Machine-learning estimates, not calculations

Formula	Functional	Remark	Result
cubic YbHg(100)/rhombohedral Ga₂O₃(011̄2) junction	ML-predicted r2SCAN+rVV10	this method failed a lab check: work of separation	interface separation energy 2.7 J/m^2
hexagonal MoC(112̄0)/Ruddlesden-Popper Ca₃Ti₂O₇(110) junction	ML-predicted r2SCAN+rVV10	this method failed a lab check: work of separation	interface separation energy 1.5 J/m^2
hexagonal Ti₂AlC(0001)/hexagonal NbSe₂(0001) junction	ML-predicted r2SCAN+rVV10	-	interface separation energy 3.3 J/m^2
cubic Si(100)/tetragonal ZnGeAs₂(100) junction	ML-predicted r2SCAN+rVV10	-	interface separation energy 1.6 J/m^2
film of Ce(001) on Ta-terminated Ta₂AlC(0001)	ML-predicted r2SCAN+rVV10	this method has passed no lab check, and failed one on pairs that react	work of interfacial separation per unit area 3.5 J/m^2
β-ZrMo₂O₈(201̄)/cubic ZnS(111)A junction	ML-predicted r2SCAN+rVV10	-	interface separation energy 1.1 J/m^2
cubic PdCu₃(100)/cubic C(100) junction	ML-predicted r2SCAN+rVV10	this method failed a lab check: work of separation	interface separation energy 4.1 J/m^2
α-Nd₂S₃(101)/tetragonal AlInAs₂(112) [zincblende (110)] junction	ML-predicted r2SCAN+rVV10	-	interface separation energy 0.6 J/m^2